# Learned estimates of DFT results for real and hypothetical materials

At the ML-r2SCAN level, rhombohedral Ge5Ni3Tm2 (R-3) shows an Im ε_inter at ħω = 1.25 eV of 31.4.
At the ML-r2SCAN+rVV10 level, tetragonal Ca4La2Rh (P-4m2) shows a Ranganathan–Ostoja-Starzewski anisotropy index of 0.59.